Machine-learning estimates, not calculations

SrPd5(11-21)/Ni3Sn4(100) interface
functional: ML-estimated r2SCAN+rVV10
separation work: 2.78 J m-2

titanium hydride (112)/niobium(100) interface
functional: ML-estimated r2SCAN+rVV10
separation work: 2.79 J m-2

cubic gallium nitride (111)A/NaRhO2(0001) interface
functional: ML-estimated r2SCAN+rVV10
separation work: 1.18 J m-2

niobium(110) coating on rutile-type silica(100)
functional: ML-estimated r2SCAN+rVV10
remark: this method failed a lab check: a work of adhesion's change between two substrates
ideal work of separation (W_sep): 1.26 J m-2

Pd(001) on N-ended TaN(11−21) (ε-TaN structure)
functional: ML-estimated r2SCAN+rVV10
remark: this method has passed no lab check, and failed one on pairs that react
ideal work of separation (W_sep): 3.31 J m-2

Cmcm ZrGe2(001) on I-42d AgAlS2(110)
functional: ML-estimated r2SCAN+rVV10
remark: this method failed a lab check: work of separation
separation work: 0.92 J m-2

body-centered cubic tungsten(110)/iron platinum (001) interface
functional: ML-estimated r2SCAN+rVV10
separation work: 5.73 J m-2

platinum diarsenide (110)/nickel ferrite (100) [spinel (110)] interface
functional: ML-estimated r2SCAN+rVV10
separation work: 1.45 J m-2

tantalum dioxide (100)/SmRh(110) interface
functional: ML-estimated r2SCAN+rVV10
separation work: 1.91 J m-2

potassium auride oxide (100)/calcium telluride (100) interface
functional: ML-estimated r2SCAN+rVV10
separation work: 0.35 J m-2

Immm V3B4(001) on P-4m2 CdZnTe2(112) [zincblende (110)]
functional: ML-estimated r2SCAN+rVV10
remark: this method failed a lab check: work of separation
separation work: 1.94 J m-2

nickel chloride (0001)/lead fluoride (111) interface
functional: ML-estimated r2SCAN+rVV10
separation work: 0.28 J m-2

dinickel silicide (001)/magnesium bromide (0001) interface
functional: ML-estimated r2SCAN+rVV10
remark: this method failed a lab check: work of separation
separation work: 0.37 J m-2

Pm-3m NbO(110) on R-3m KHoS2(10-14)
functional: ML-estimated r2SCAN+rVV10
remark: this method failed a lab check: work of separation
separation work: 1.33 J m-2

MgPd(111)/sodium iodide (100) interface
functional: ML-estimated r2SCAN+rVV10
remark: this method failed a lab check: work of separation
separation work: 0.65 J m-2

Immm Nb3B4(001) on Pm-3n Nb3Te(110)
functional: ML-estimated r2SCAN+rVV10
separation work: 4.95 J m-2

bismuth selenide (0001)/SrMg2Sb2(0001) interface
functional: ML-estimated r2SCAN+rVV10
separation work: 0.41 J m-2

neodymium monoselenide (100)/PdCu3(100) interface
functional: ML-estimated r2SCAN+rVV10
separation work: 2.12 J m-2

copper(II) sulfide (0001)/rhombohedral molybdenum disulfide (0001) interface
functional: ML-estimated r2SCAN+rVV10
remark: this method failed a lab check: work of separation
separation work: 0.71 J m-2

cobalt monogermanide (001)/Zr5Te6(10-10) interface
functional: ML-estimated r2SCAN+rVV10
separation work: 2.36 J m-2

titanium disilicide (001) (Cmcm)/Ta3Al2C(100) interface
functional: ML-estimated r2SCAN+rVV10
separation work: 3.45 J m-2

Immm Rb2PtS2(013) on Cmme Pb2OClF(010)
functional: ML-estimated r2SCAN+rVV10
separation work: 0.56 J m-2

TaIr3(100)/LaPb3(100) interface
functional: ML-estimated r2SCAN+rVV10
separation work: 3.27 J m-2

Ca3BiN(110)/gallium phosphate (10-12) interface
functional: ML-estimated r2SCAN+rVV10
separation work: 1.86 J m-2